These calculated values have been blurred a little, so none is exact

monoclinic ordered Hf0.5Zr0.5O2 (Pc), Al_{Hf}–Ta_{Hf} complex, ordered arrangement of the alloy atoms / approximate HSE06 (remark: some electrons of Al_Hf–Ta_Hf(-5) may be the host's own; Al_Hf–Ta_Hf(-5) may not be converged; some electrons of Ta_Hf(-4) may be the host's own) / pair binding energy (Al_{Hf}^- + Ta_{Hf}^4- ⇌ (Al_{Hf}-Ta_{Hf})^5-, > 0 is attractive): -0.54 eV